Estimated by a model fitted to DFT

ML-predicted HSE06 gives the Na<sub>Al</sub>–Zr<sub>Al</sub> complex in AlAs a complex binding energy (positive if bound) for E<sub>F</sub> = E<sub>v</sub> + E<sub>g</sub>/2 of 0.77 eV.
surrogate HSE06 predicts that the Zn<sub>Si</sub>–K<sub>i</sub> complex in 4H-CSi [No. 186] has a complex binding energy (positive if bound) for Zn<sub>Si</sub>[0] + K<sub>i</sub>[+1] → (Zn<sub>Si</sub>–K<sub>i</sub>)[+1] of 0.5 eV.